{"compound": "O1 Sr4 Te3", "space_group": "No. 160", "system": "(11-20) facet", "method": "ML-r²SCAN+rVV10", "ionization potential [eV]": 4.66}
{"compound": "GdFeO3", "space_group": "P63cm", "system": "(11-20) surface", "method": "ML-r2SCAN", "ionization potential [eV]": 5.03}
{"compound": "I4 Rb2 Zn1", "space_group": "No. 62", "system": "(001) facet", "method": "ML-r²SCAN+rVV10", "ionization potential [eV]": 5.88}
{"compound": "Cu2 S2 Zn1", "space_group": "No. 141", "system": "(101) facet", "method": "ML-r²SCAN+rVV10", "ionization potential [eV]": 5.33}
{"compound": "HfMo6S8", "space_group": "P1", "system": "(10-1) surface", "method": "ML-r2SCAN", "ionization potential [eV]": 5.19}
{"compound": "Gd1 Na1 S8 Sc4", "space_group": "No. 31", "system": "(010) facet", "method": "ML-r2SCAN", "ionization potential [eV]": 5.99}
{"compound": "KEr2CuSe4", "space_group": "P-1", "system": "(100) surface", "method": "ML-r2SCAN", "remark": "4f levels left out", "ionization potential [eV]": 4.39}
{"compound": "BaBi3O4TeI", "space_group": "P4/nmm", "system": "(001) surface", "method": "ML-r2SCAN", "ionization potential [eV]": 5.41}